These calculated values have been blurred a little, so none is exact

Compound & Space group & System & Method & Remark & Result \\
\hline
m-HfO2 & - & interstitial hydrogen beside nitrogen substituting for oxygen & approximate HSE06 & the host may rearrange around N_O–H_i(+6); N_O–H_i(+6) may not be converged; the host may rearrange around N_O–H_i(+5); N_O–H_i(+5) may not be converged & (+6/+5) level measured from the valence band maximum 0.3 eV \\
α-Al2O3 & - & single Ga atom replacing Al next to substitutional C on the Al site & approximate HSE06 & C_Al–Ga_Al(-4) has rearranged away from the named sites; the host may rearrange around C_Al–Ga_Al(-4); C_Al–Ga_Al(-4) may not be converged; C_Al–Ga_Al(-5) can rearrange into a lower defect; C_Al–Ga_Al(-5) has rearranged away from the named sites; the host may rearrange around C_Al–Ga_Al(-5); some electrons of C_Al–Ga_Al(-5) may be the host's own; C_Al–Ga_Al(-5) may not be converged & transition level for -4/-5 relative to the VBM 7.93 eV \\
w-AlN & - & O substituting for N in the first coordination shell of Ti at a site normally held by Al & approximate HSE06 & - & ε(0/-1) referenced to the valence band edge 5.31 eV \\
alpha-quartz GeO2 & P3121 & nearest-neighbor pair of F on the O site and a F_O substitution & approximate HSE06 & - & +2/0 ionization level above the VBM 3.58 eV \\
wurtzite GaN & P63mc & Mg on Ga's site next to P on N's site & approximate HSE06 & Mg_Ga–P_N(+5) may not be converged; Mg_Ga–P_N can rearrange into a lower defect & +5/0 level relative to the VBM 0.54 eV \\
beta-Ga2O3 & C2/m & Mg_Ga-S_O complex & approximate HSE06 & - & ε(+1/-1) referenced to the valence band edge 2.15 eV \\
diamond cubic Si & Fd-3m & Si vacancy & approximate HSE06 & the host may rearrange around v_Si(-2) & E(-1/-2) − E_VBM 0.83 eV \\
4H-SiC & P63mc & B on Si's site & approximate HSE06 & at or just beyond a band edge in HSE06 & ε(+1/0) − E_V -0.08 eV \\
wurtzite BeO & - & vacant Be site & approximate HSE06 & - & ε(-1/-2) above the valence band maximum 2.18 eV \\
zinc-blende AlAs & F-43m & O at a site normally held by As paired with a single C atom replacing As at nearest-neighbour distance & approximate HSE06 & - & transition level for 0/-2 relative to the VBM 1.67 eV \\
bulk hexagonal BN & - & nearest-neighbour configuration of the Be_B substitutional defect and the Be_B substitutional defect & approximate HSE06 & - & transition level above valence band (+1/0) 0 eV \\
Hf0.5Zr0.5O2 in hafnia's polar orthorhombic form, with Hf and Zr in alternate (001) planes & - & Ti occupying one Hf site immediately neighbouring one La atom in place of a host Hf atom & approximate HSE06 & - & transition level for -2/-3 relative to the VBM 5.9 eV \\
zircon (ZrSiO4) & - & O vacancy beside Al in place of one Si atom & approximate HSE06 & - & E(0/-1) − E_VBM 4.02 eV \\
zinc-blende GaP & - & Te on P's site next to a vacancy of P & approximate HSE06 & Te_P–v_P can rearrange into a lower defect & transition level above valence band (+2/0) 0.85 eV \\
alpha-CaF2 & - & 1NN complex of the V_Ca defect with a single Ca vacancy & approximate HSE06 & the host may rearrange around v_Ca–v_Ca(0); the host may rearrange around v_Ca–v_Ca(-1) & (0/-1) level measured from the valence band maximum 1.81 eV \\
bixbyite Y2O3 & - & F_O-N_O pair & approximate HSE06 & - & +3/+1 level, VBM-referenced 1.38 eV \\